Within ML-r²SCAN, Ni in dilute solid solution in Pt (platinum) is found to have an enthalpy of solution from the pure element of -0.39 eV.
Within ML-r2SCAN+rVV10, bilayer HgCdAsBr (remark: this method failed a lab check) is found to have a reversible work of separation per unit interface area of 0.356 J/m².
Within ML-r2SCAN with HSE06 band edges, the Cu3Se2–AlGaN2 (000-1) interface (remark: this method failed a lab check) is found to have an n-type SBH of 3.12 eV.
the interface between nickel (001) and zinc metatitanate (0001) was studied in ML-r2SCAN+rVV10 with HSE06 band edges, where its n-type SBH equals 1.80 eV.
Within ML-r²SCAN, Sc6Rh5Pd (Immm) is found to have an estimated electronic band gap of 0.00 eV.
Within ML-r2SCAN+rVV10, Td-MoTe2/single-layer MoSSe (S side down) is found to have a work of separation without relaxation of 0.28 J/m².
tetragonal Hf3Ge (100)/monoclinic BaO2H2 (10-1) was studied in ML-r2SCAN+rVV10 with HSE06 band edges (remark: this method failed a lab check), where its n-type SBH equals 1.53 eV.
Within ML-r2SCAN+rVV10 with HSE06 band edges, the interface between potassium (110) and strontium orthotitanate (001) is found to have an n-type SBH of 0.20 eV.